Surrogate-model predictions

Calculations on substitutional Li on the Ga site paired with O substituting for Ga at nearest-neighbour distance in β-Ga2O3 [C2/m] with estimated HSE06 (remark: shallow levels aren't counted) yield a thermodynamic charge transition level (-2/-3) from the valence band of 3.7 eV.

Calculations on the Cl_Si-Si_C complex in 4H-SiC [P63mc] with ML-HSE06 (remark: shallow levels aren't counted) yield a transition level above valence band (+3/+2) of 0.72 eV.

Calculations on a complex of substitutional C on the O site and the Ca_Si substitutional defect at nearest-neighbour separation in alpha-quartz SiO2 with surrogate HSE06 (remark: shallow levels aren't counted) yield a ε(+1/0) referenced to the valence band edge of 3.9 eV.

Calculations on an interstitial Fe atom immediately neighbouring N at an interstitial site in monoclinic HfO2 with ML-HSE06 (remark: shallow levels aren't counted) yield a transition level above valence band (+3/+2) of 1.83 eV.

Calculations on As on O's site next to Li on Ti's site in anatase (TiO2) with estimated HSE06 (remark: shallow levels aren't counted) yield a -1/-2 thermodynamic level (from VBM) of 2.93 eV.

Calculations on the V_Ge-Cu_i pair in zinc-blende SiGe (an ordered alloy) with estimated HSE06 (remark: shallow levels aren't counted) yield a ε(-1/-2) referenced to the valence band edge of 0.88 eV.

Calculations on a single As atom replacing N immediately neighbouring one C atom in place of a host Al atom in wurtzite AlN with ML-HSE06 (remark: shallow levels aren't counted) yield a ε(-1/-2) above the valence band maximum of 4.92 eV.

With ML-HSE06, we obtain for a complex of Al in place of one Ge atom and Mg in place of one Ge atom in germanium (remark: shallow levels aren't counted) a -1/-2 level relative to the VBM of 0.3 eV.

Calculations on a nickel interstitial beside an iron atom at an interstitial site in silicon with ML-estimated HSE06 (remark: shallow levels aren't counted) yield a +1/0 charge-state transition energy above the VBM of 0.74 eV.

With ML-HSE06, we obtain for the nearest-neighbour configuration of an extra Fe atom between lattice sites and In substituting for Zr in monoclinic ZrO2 (remark: shallow levels aren't counted) an energy of the -2/-3 transition above the valence band top of 5.16 eV.

With estimated HSE06, we obtain for Ga on Se's site next to O on Se's site in zinc-blende ZnSe (remark: shallow levels aren't counted) an energy of the +1/0 transition above the valence band top of 0.63 eV.

Calculations on Na substituting for Ga with an interstitial Fe atom as its nearest neighbour in wurtzite GaN with ML-estimated HSE06 (remark: shallow levels aren't counted) yield a ε(0/-1) referenced to the valence band edge of 1.91 eV.